Estimated by a model fitted to DFT

estimated r2SCAN run on Y3Al5O12 (Ia-3d), As migration by the interstitial mechanism, garnet, charge +3 finished: migration barrier = 1.24 eV
ML-r2SCAN run on tetragonal ZrO2, interstitial W in charge state +2 finished: rate-limiting migration barrier = 2.03 eV
ML-predicted r2SCAN run on WS2 (P63/mmc), Mo on interstitial sites in the 0 charge state, bulk 2H finished: energy barrier for diffusion (excluding formation) = 1.33 eV
ML-estimated r2SCAN run on AlN (P63mc), P migration by the interstitial mechanism, wurtzite, charge +3 finished: kinetic barrier to long-range diffusion = 1.46 eV
ML-predicted r2SCAN run on La2O3 (P-3m1), interstitial bismuth diffusion, hexagonal, charge +5 finished: kinetic barrier to long-range diffusion = 1.68 eV
ML-r2SCAN run on SiO2 (P3221), +3 state of Br_O with a neighbouring V_O, α-quartz finished: migration enthalpy = 3.51 eV
estimated r2SCAN run on SnO, mobile interstitial In [+1], tetragonal finished: diffusion barrier = 0.74 eV
ML-predicted r2SCAN run on C (Fd-3m), As migration by the interstitial mechanism, diamond-cubic, charge +3 finished: long-range migration barrier = 3.69 eV
ML-estimated r2SCAN run on cuprite Cu2O, Al_i in the +3 charge state finished: activation energy for migration = 0.71 eV
surrogate r2SCAN run on GeO2 (P42/mnm), Fe interstitial carrying total charge +3, rutile finished: long-range migration barrier = 0.77 eV
ML-estimated HSE06 run on monoclinic HfO2, vacancy-assisted Te on O sites (with V_O) in charge state 0 finished: long-range migration barrier = 3.42 eV
ML-estimated HSE06 run on zinc-blende AlAs, interstitially diffusing Ru with charge +2 finished: activation energy for migration = 1.68 eV
ML-predicted HSE06 run on CdTe (F-43m), I in interstitial configuration, q = +1, zinc-blende finished: activation energy for migration = 0.73 eV
ML-HSE06 run on InP, substitutional K on the In sublattice diffusing with a In vacancy [-5], zinc-blende finished: diffusion barrier = 2.18 eV
ML-HSE06 run on HfSiO4 (I41/amd), Se in interstitial configuration with charge -2, zircon-type finished: migration enthalpy = 0.47 eV
ML-estimated HSE06 run on ZnS, Br_int in charge state +1, zinc-blende finished: activation energy for migration = 0.69 eV